Within ML-r²SCAN+rVV10 shifted to the HSE06 gap, CsEuBr3 [I4/mcm] is found to have an α$_{dir}$(589 nm) of 0.0 per μm.
C$_{14}$H$_{13}$NO$_{7}$ [P2$_{1}$] was studied in ML-r²SCAN+rVV10 shifted to the HSE06 gap, where its α$_{dir}$(589 nm) equals 0.0 per μm.